| compound | symmetry | functional | hole effective mass in the ab plane [mₑ] |
|---|---|---|---|
| TiH2Br3 | P63/mmc | ML-r2SCAN+U+rVV10 | 7.1 |
| CuBaGe2O6 | I41/acd | ML-r2SCAN meta-GGA | 21.3 |